Estimated by a model fitted to DFT

crystalline InGaZnO4, with Ga and Zn ordered in rows, complex of barium substituting for zinc and a tungsten atom occupying a gallium site
functional: ML-HSE06
remark: shallow levels aren't counted
ε(+2/+1) above the valence band maximum: 2.58 eV

alpha-quartz SiO2 in P3221, 1NN complex of the F interstitial with a single Na interstitial
functional: ML-predicted HSE06
remark: shallow levels aren't counted
+1/0 level relative to the VBM: 0.89 eV

wurtzite AlN, silicon atom occupying a nitrogen site beside a Mn_Al substitution
functional: surrogate HSE06
remark: shallow levels aren't counted
(+3/+2) level measured from the valence band maximum: 1.22 eV

rutile SnO2, Mg on Sn's site next to S on O's site
functional: estimated HSE06
remark: shallow levels aren't counted
energy of the +5/+4 transition above the valence band top: 0.51 eV